Approximate values from a learned model for materials that may not exist (not calculations)

When the interface between a-Be₀.₇Zr₀.₃O₁.₃ and monolayer WS₂ is calculated with ML-r2SCAN with hybrid band edges (remark: a learned potential made the glass; this method failed a lab check), the conduction band offset (insulator relative to the semiconductor) is 2.39 eV. We ran ML-r2SCAN with hybrid band edges on the interface between a-Hf₀.₈Er₀.₂O₁.₅ and Si (remark: a learned potential made the glass; this method failed a lab check; 4f levels left out) and found that its conduction band offset (insulator relative to the semiconductor) is 1.58 eV. When the interface between a-Zr₀.₉Ca₀.₁O₁.₉ and InAs is calculated with ML-r2SCAN with hybrid band edges (remark: a learned potential made the glass; this method failed a lab check), the conduction band offset (insulator relative to the semiconductor) is 2.99 eV. We ran ML-r2SCAN with hybrid band edges on the interface between a-Hf₀.₆Zr₀.₄O₂ and Ge (remark: a learned potential made the glass; this method failed a lab check) and found that its conduction band offset (insulator relative to the semiconductor) is 2.43 eV.